Surrogate-model predictions

Task: estimate the ML-HSE06 result for the Ti_{Ga}–W_{Ga} pair in zincblende GaAs (remark: shallow levels aren't counted).
Answer: transition level below conduction band (+2/+1) 0.91 eV

Task: estimate the ML-estimated HSE06 result for In on Si's site next to S on N's site in beta-Si3N4 [P63/m] (remark: shallow levels aren't counted).
Answer: transition level below conduction band (+1/0) 5.59 eV